A fitted model's guesses for possibly hypothetical materials (not simulated directly).

We ran ML-r2SCAN+rVV10 on amorphous 22.1Nb$_{2}$O$_{5}$-33.1HfO$_{2}$-15.9Ta$_{2}$O$_{5}$-29TiO$_{2}$ (mol%) (remark: a learned potential made the glass) and found that its Young's modulus is 98 GPa. We ran ML-DFT (r2SCAN) on intermetallic MnIn$_{4}$ in Im$\bar{3}$m and found that its plasma frequency is 4.1 eV. When AlBa on top of a-HfSiO$_{4}$ is calculated with ML-DFT (r2SCAN) (remark: a learned potential made the glass), the unrelaxed work of separation is 2.0 J/m². We ran ML-r2SCAN+rVV10 on niobium thallium indium oxide (Nb$_{4}$TlIn$_{3}$O$_{13}$) in R32 and found that its estimated band gap is 1.3 eV.